AgInSnS₄ (silver indium tin sulfide) (Imma) was studied in ML-r²SCAN+rVV10, where its Tr(κL)/3 of the isotopically pure material at 300 K (BTE, r2SCAN functional) equals 2.25 W/m·K. Within ML-r²SCAN, CdGeSe3 (R-3) (at 300 K) is found to have a lattice thermal conductivity κl in the absence of isotopic disorder of 1.74 W/m·K. KRb2SbSe2O2 (I-42m) (temperature: 300) was studied in ML-r²SCAN+rVV10, where its Tr(κL)/3 of the isotopically pure material at 300 K (BTE, r2SCAN functional) equals 0.61 W/m·K. Within ML-r²SCAN, Ra₃Gd₂Ho₂As₄O₁₉ (P2₁/c) (at a temperature of 300 K) is found to have a lattice thermal conductivity κl in the absence of isotopic disorder of 1.23 W/m·K. Within ML-r²SCAN, CsLaSiO₄ (P2₁/m) is found to have a Tr(κL)/3 of the isotopically pure material at 300 K (BTE, r2SCAN functional) of 1.33 W/m·K. LiAl₆AgP₄Se₄ (P4̄m2) (at a temperature of 300 K) was studied in ML-r²SCAN+rVV10, where its lattice thermal conductivity κl in the absence of isotopic disorder equals 4.3 W/m·K. Within ML-r²SCAN, Cs₂PdF₄ (cesium palladium fluoride) (P4̄m2) (at a temperature of 300 K) is found to have a lattice thermal conductivity κl in the absence of isotopic disorder of 0.74 W/m·K. Within ML-r²SCAN+rVV10, Tl₂SnTe₂Se₆ (P3̄) (at a temperature of 300 K) is found to have a lattice thermal conductivity κl in the absence of isotopic disorder of 0.45 W/m·K. Within ML-r²SCAN, GdTi₂InO₇ (gadolinium titanium indium oxide) (P1̄) (at a temperature of 300 K) is found to have a lattice thermal conductivity κl in the absence of isotopic disorder of 2.61 W/m·K. Within ML-r²SCAN, AgMg2InS4 (I-42m) is found to have a Tr(κL)/3 of the isotopically pure material at 300 K (BTE, r2SCAN functional) of 3.22 W/m·K. Within ML-r²SCAN+rVV10, La₃₆W₅SeO₇₂ (P1̄) (temperature: 300) is found to have a Tr(κL)/3 of the isotopically pure material at 300 K (BTE, r2SCAN functional) of 2.82 W/m·K. RbMg₂AlSe₄ (rubidium magnesium aluminum selenide) (I4̄2m) was studied in ML-r²SCAN+rVV10, where its Tr(κL)/3 of the isotopically pure material at 300 K (BTE, r2SCAN functional) equals 2.91 W/m·K. Within ML-r²SCAN, BaVO₂(NbO₄) (P2₁/c) (at a temperature of 300 K) is found to have a lattice thermal conductivity κl in the absence of isotopic disorder of 1.46 W/m·K. Within ML-r²SCAN, Sr₃Ga₃Ge₂NbO₁₄ (P4̄2₁c) (at a temperature of 300 K) is found to have a lattice thermal conductivity κl in the absence of isotopic disorder of 1.33 W/m·K. YGaTeO6 (Pc) (temperature: 300) was studied in ML-r²SCAN, where its Tr(κL)/3 of the isotopically pure material at 300 K (BTE, r2SCAN functional) equals 7.5 W/m·K. Within ML-r²SCAN+U, Zr₂CoHgF₁₂ (zirconium cobalt mercury fluoride) (Pm) (at a temperature of 300 K) is found to have a lattice thermal conductivity κl in the absence of isotopic disorder of 1.16 W/m·K. Ag₂TeO₂ (Cmc2₁) (at a temperature of 300 K) was studied in ML-r²SCAN+rVV10, where its lattice thermal conductivity κl in the absence of isotopic disorder equals 0.71 W/m·K. MgZrMoO6 (P42nm) (at 300 K) was studied in ML-r²SCAN, where its lattice thermal conductivity κl in the absence of isotopic disorder equals 3.3 W/m·K. Pb3TiO8 (P-43m) was studied in ML-r²SCAN, where its Tr(κL)/3 of the isotopically pure material at 300 K (BTE, r2SCAN functional) equals 3.4 W/m·K. Within ML-r²SCAN, MgZnGe₂As₄ (I4̄) is found to have a Tr(κL)/3 of the isotopically pure material at 300 K (BTE, r2SCAN functional) of 14.9 W/m·K. Within ML-r²SCAN, Al3SnF13 (Pm) (temperature: 300) is found to have a Tr(κL)/3 of the isotopically pure material at 300 K (BTE, r2SCAN functional) of 4.9 W/m·K. Sr₄PdO₆ (strontium palladium oxide) (R3̄c) (at a temperature of 300 K) was studied in ML-r²SCAN, where its lattice thermal conductivity κl in the absence of isotopic disorder equals 4.0 W/m·K. Ca₃MoO₆ (calcium molybdenum oxide) (R3̄) (at a temperature of 300 K) was studied in ML-r²SCAN, where its lattice thermal conductivity κl in the absence of isotopic disorder equals 6.7 W/m·K. Within ML-r²SCAN, Gd11ScAl20O48 (F222) is found to have a Tr(κL)/3 of the isotopically pure material at 300 K (BTE, r2SCAN functional) of 7.6 W/m·K.